Machine-learning estimates, not calculations

cubic Nb3Ge(100) on a tetragonal BaHI(001) substrate; ML-estimated r²SCAN+rVV10 (remark: this method failed a lab check: work of separation); work of separation per unit area 0.6 J/m²
interface between Ce(001) and SnO2(101); ML-estimated r²SCAN+rVV10 (remark: this method failed a lab check: a work of adhesion's change between two substrates); interface separation energy 6.2 J/m²